Estimates, from a fitted model

Columns: ML-estimated volume per atom [Å³ per atom]; ML-estimated Young's modulus E [GPa]; ML-estimated melting temperature T_m [K]
KGaCF6 14.1 28.6 585
NdGa6 19.7 91 946
KTe3O9 13.6 122 1253
Li2NdNa4.6Cs0.4F10 13.1 56 981
InH12C4O 9.9 13.3 340
AsBrOF8 15.1 16.8 277
Mg2ZrF8 12.8 116 1298
Er0.92Sc0.08Br3 33 24.2 1113
Na6Ti2S6O 22 35.5 989
RbNaNbOF5 16.5 42.0 910
Sc3Al5PtAu6 17.2 131 1524
Ca6.3Sr2.7Mn4Bi9 31 55 1312
In4P3H3S15 22 33.2 850
Rb3Tb2Cl9 31 23.4 1017
Cmcm RbNdZnSe3 29 41.3 1407
ZnSiH8O4F6 9.1 38.8 469